# Output of a DFT surrogate for materials that may not exist

When Au3Cu3Cs2Se4 (space group P-3m1) is calculated with ML-r²SCAN+rVV10, the predicted E_g is 1.69 eV.

When Ti6SnSi2 (space group P-62m) is calculated with ML-r2SCAN, the free-carrier plasma frequency is 2.28 eV.

When La_Ca in TiMoCa2O6 (space group Fm-3m) (growth conditions giving the lowest defect formation energy) is calculated with ML-r²SCAN with HSE06 band edges (remark: further charges may be stable), the energy of defect formation with the Fermi level at the gap centre is -0.64 eV.

We ran ML-HSE06 on MnCs2I2Br4 (space group I4/mmm) and found that its predicted E_g is 0.35 eV.

We ran ML-r2SCAN on IrCo2Ti3(11-20) (space group P-3m1) and found that its surface energy σ is 2.26 J m-2.

We ran ML-r2SCAN on the (01-18) surface of MgBe3Cd4TeS7 (space group R3m) and found that its valence band maximum below the vacuum level is 5.53 eV.

We ran ML-r²SCAN with HSE06 band edges on Hg_Se in Hg7FeSe8 (space group F-43m) (remark: further charges may be stable) and found that its charge-state transition level (+/0) referenced to the VBM is 0.27 eV.

We ran ML-HSE06 + SOC on the junction between In0.9375Al0.0625As0.75Sb0.25 and MgS0.5Se0.25Te0.25, pseudomorphic on InAs(001) (remark: this method failed a lab check) and found that its E_c(MgS0.5Se0.25Te0.25) - E_c(In0.9375Al0.0625As0.75Sb0.25) is 1.28 eV.

When Rb2MnP4O12 (space group P21/c) is calculated with ML-HSE06, the ε_∞ is 2.34.

We ran ML-r²SCAN+rVV10 on 82.4SnO2-12.9In2O3-4.7Ga2O3 glass (mol%) (remark: a learned potential made the glass) and found that its per-atom formation energy is -1.77 eV per atom.

When MoCaO4 (space group I41/a) is calculated with ML-r2SCAN, the directionally averaged lattice thermal conductivity κ_l at room temperature for a monoisotopic composition (Peierls–Boltzmann equation, r2SCAN) is 3.5 W m-1 K-1.

When Cu2LaSi2Te2S4 (space group P3121) is calculated with ML-r²SCANh, the static dielectric constant κ is 10.7.

When 63SiO2-37TiO2 glass (mol%) is calculated with ML-r2SCAN (remark: a learned potential made the glass), the ΔE_form is -2.94 eV per atom.

When Zr38In13Se49 glass is calculated with ML-r²SCAN+rVV10 (remark: a learned potential made the glass), the per-atom formation energy is -1.01 eV per atom.

We ran ML-r2SCAN on VRh3 on CdZnTe2(001) and found that its interfacial energy per unit area (γ_int) is 0.87 J m-2.

We ran ML-r2SCAN on amorphous Al38Si36Sc26 oxynitride with 23% N (remark: a learned potential made the glass) and found that its predicted bandgap with tail states is 3.28 eV.

When Cl_Se in MgCu2SiTeSe3 (space group Cm) (growth conditions giving the lowest defect formation energy) is calculated with ML-r²SCAN with HSE06 band edges (remark: further charges may be stable), the energy of defect formation with the Fermi level at the gap centre is 1.43 eV.

When AgBiSnS4 (space group Imma) is calculated with ML-r²SCAN+rVV10, the shear modulus of elasticity is 18.5 GPa.

We ran ML-r²SCAN with hybrid band edges on InGaAs2 covered by B2Sn2O7 (remark: a learned potential made the glass; this method failed a lab check) and found that its electron tunneling barrier is 0.90 eV.

We ran ML-r²SCAN+rVV10 on an Os(0001)/NiSi2(110) stack (remark: this method failed a lab check) and found that its work of separation W_sep is 4.37 J m-2.

We ran ML-HSE06 on CdMnBr3 (space group Pnma) and found that its predicted E_g is 3.39 eV.

When Cs8InH2Cl5F4 (space group R3) is calculated with ML-HSE06, the predicted E_g is 4.96 eV.

We ran ML-r²SCAN+rVV10 with HSE06 band edges on the TiS2/ML MoSe2 junction (remark: this method failed a lab check) and found that its Schottky barrier height for electrons is 1.73 eV.

We ran ML-r²SCAN with HSE06 band edges on AlP(110) contacted by YIr2 (remark: this method failed a lab check) and found that its Schottky barrier height for electrons is 0.62 eV.